{"compound": "Hf5Ge3", "space_group": "P63/mcm", "system": "hafnium vacancy hopping, path: the easiest", "method": "ML-r2SCAN on a learned potential's paths", "migration energy barrier [eV]": 1.95}
{"compound": "BaAl2O4", "space_group": "Pnma", "system": "Ba migration by the vacancy mechanism, charge: 2, path: the easiest", "method": "ML-HSE06 on a learned potential's paths", "migration energy barrier [eV]": 0.89}
{"compound": "VInO4", "space_group": "Pbcn", "system": "indium vacancy hopping, ion charge: 3, path: the easiest", "method": "ML-r2SCAN on a learned potential's paths", "migration energy barrier [eV]": 1.89}
{"compound": "SnPt4Sr2Ge3", "space_group": "P-4m2", "system": "germanium vacancy hopping, path: the easiest", "method": "ML-r2SCAN on a learned potential's paths", "migration energy barrier [eV]": 1.43}
{"compound": "Ba3GeO", "space_group": "Pnma", "system": "oxygen vacancy hopping, ion charge: -2, path: the easiest", "method": "ML-r2SCAN on a learned potential's paths", "migration energy barrier [eV]": 1.91}
{"compound": "YGe4N3", "space_group": "P63/mmc", "system": "nitrogen vacancy hopping, path: the easiest", "method": "ML-r2SCAN on a learned potential's paths", "migration energy barrier [eV]": 1.34}
{"compound": "ZnCd2MgTe4", "space_group": "I-4", "system": "zinc vacancy hopping, ion charge: 1, path: the easiest", "method": "ML-HSE06 on a learned potential's paths", "migration energy barrier [eV]": 1.21}
{"compound": "Be4OsGe", "space_group": "F-43m", "system": "osmium vacancy hopping, path: the easiest", "method": "ML-r2SCAN on a learned potential's paths", "migration energy barrier [eV]": 3.61}
{"compound": "Zn2SnSiN4", "space_group": "I-4", "system": "Zn migration by the interstitial mechanism, charge: 2, path: the easiest", "method": "ML-HSE06 on a learned potential's paths", "migration energy barrier [eV]": 0.80}
{"compound": "Ba4Sb2O9", "space_group": "P63/m", "system": "O migration by the vacancy mechanism, charge: 2, path: the easiest", "method": "ML-HSE06 on a learned potential's paths", "migration energy barrier [eV]": 0.53}
{"compound": "Mg15PbTe16", "space_group": "I-43m", "system": "tellurium vacancy hopping, path: the easiest", "method": "ML-HSE06 on a learned potential's paths", "migration energy barrier [eV]": 1.42}
{"compound": "Be3Li4O5", "space_group": "Imm2", "system": "beryllium vacancy hopping, ion charge: 2, path: the easiest", "method": "ML-r2SCAN on a learned potential's paths", "migration energy barrier [eV]": 1.37}
{"compound": "HfGeO4", "space_group": "I-4m2", "system": "Hf_{i} migration, ion charge: 4, path: the easiest", "method": "ML-HSE06 on a learned potential's paths", "migration energy barrier [eV]": 2.22}
{"compound": "TiLaO3", "space_group": "Pnma", "system": "lanthanum vacancy hopping, ion charge: 3, path: the easiest", "method": "ML-r2SCAN+U on a learned potential's paths", "migration energy barrier [eV]": 2.72}
{"compound": "PbCa2Te3", "space_group": "Immm", "system": "calcium vacancy hopping, path: the easiest", "method": "ML-HSE06 on a learned potential's paths", "migration energy barrier [eV]": 1.30}
{"compound": "Sr6GdRhB6O18", "space_group": "R-3", "system": "strontium vacancy hopping, ion charge: 2, path: the easiest", "method": "ML-HSE06 on a learned potential's paths", "migration energy barrier [eV]": 1.54}
{"compound": "CdSiAs2", "space_group": "I-42d", "system": "Si_{i} migration, ion charge: 2, path: the easiest", "method": "ML-HSE06 on a learned potential's paths", "migration energy barrier [eV]": 0.62}
{"compound": "Y4MgCo3O12", "space_group": "P-1", "system": "O migration by the vacancy mechanism, path: the easiest", "method": "ML-r2SCAN on a learned potential's paths", "migration energy barrier [eV]": 0.90}
{"compound": "Zn2Co2Nd", "space_group": "I4/mmm", "system": "zinc vacancy hopping, path: the easiest", "method": "ML-r2SCAN on a learned potential's paths", "migration energy barrier [eV]": 0.77}
{"compound": "Ag3TlS2", "space_group": "P-3m1", "system": "sulfur vacancy hopping, ion charge: -2, path: the easiest", "method": "ML-HSE06 on a learned potential's paths", "migration energy barrier [eV]": 0.78}
{"compound": "MgAgCsTe2", "space_group": "I-4m2", "system": "Mg_{i} migration, ion charge: 1, path: the easiest", "method": "ML-r2SCAN+rVV10 on a learned potential's paths", "migration energy barrier [eV]": 0.47}
{"compound": "In2Nb5Ta3O23", "space_group": "Pna21", "system": "tantalum vacancy hopping, ion charge: 2, path: the easiest", "method": "ML-r2SCAN on a learned potential's paths", "migration energy barrier [eV]": 3.05}
{"compound": "AuRb2H", "space_group": "Cmcm", "system": "H_{i} migration, path: the easiest", "method": "ML-r2SCAN+rVV10 on a learned potential's paths", "migration energy barrier [eV]": 0.43}
{"compound": "ordered GeTe0.75S0.25", "space_group": "P2/c", "system": "S_{i} migration, path: the easiest", "method": "ML-r2SCAN+rVV10 on a learned potential's paths", "migration energy barrier [eV]": 0.53}
{"compound": "Gd2CoPtO6", "space_group": "P21/c", "system": "Gd migration by the vacancy mechanism, charge: 3, path: the easiest", "method": "ML-r2SCAN+U on a learned potential's paths", "migration energy barrier [eV]": 2.97}
{"compound": "CoNbO4", "space_group": "C2/m", "system": "Co migration by the interstitial mechanism, charge: 2, path: the easiest", "method": "ML-r2SCAN on a learned potential's paths", "migration energy barrier [eV]": 1.36}
{"compound": "HfCaO3", "space_group": "Pnma", "system": "oxygen vacancy hopping, ion charge: -2, path: the easiest", "method": "ML-r2SCAN on a learned potential's paths", "migration energy barrier [eV]": 0.63}
{"compound": "ordered Cd0.75Zn0.25O", "space_group": "P-43m", "system": "zinc vacancy hopping, ion charge: 3, path: the easiest", "method": "ML-HSE06 on a learned potential's paths", "migration energy barrier [eV]": 1.70}
{"compound": "SnSr2SbP", "space_group": "P21/m", "system": "tin vacancy hopping, ion charge: 2, path: the easiest", "method": "ML-r2SCAN+rVV10 on a learned potential's paths", "migration energy barrier [eV]": 0.87}
{"compound": "SiO2", "space_group": "P42/mnm", "system": "O_{i} migration, path: the easiest", "method": "ML-HSE06 on a learned potential's paths", "migration energy barrier [eV]": 0.44}
{"compound": "TaZnO3", "space_group": "Pm-3m", "system": "O_{i} migration, path: the easiest", "method": "ML-r2SCAN on a learned potential's paths", "migration energy barrier [eV]": 0.83}
{"compound": "CaGeSe2", "space_group": "Pm", "system": "selenium vacancy hopping, ion charge: -2, path: the easiest", "method": "ML-r2SCAN+rVV10 on a learned potential's paths", "migration energy barrier [eV]": 1.09}